Neural-network predictions for known or invented materials (not first-principles results):

Formula & Symmetry & Case & Functional & Result \\
\hline
CrTbB4 & No. 55 & (111) face & ML-r2SCAN & surface energy 2.72 J/m2 \\
Tl2U3O8(IO3)4 & P-1 & - & ML-r2SCAN, quasi-harmonic to first order & mean linear thermal expansion at 300 K by r2SCAN 15.6 10⁻⁶/K \\
MgCdZnO3 & P4/nmm & - & ML-r2SCAN & static permittivity 18.7 \\
Sr3O6S & No. 11 & - & ML-r2SCAN & predicted band gap 3.52 eV \\
ordered Mg0.5Zn0.5Rh & No. 225 & - & ML-r2SCAN & predicted band gap 0.00 eV \\
HfSrN2 & No. 12 & (001) face, from the bulk band edges & ML-r2SCAN & ionization energy 1.72 eV \\
Ti7Cr3Sb4Os3Ru3 & No. 8 & at T = 300 K & ML-r2SCAN & isotopically pure lattice thermal conductivity 11.2 W/(m K) \\
RuTa4C2 & No. 63 & (010) face & ML-r2SCAN & work function 4.26 eV \\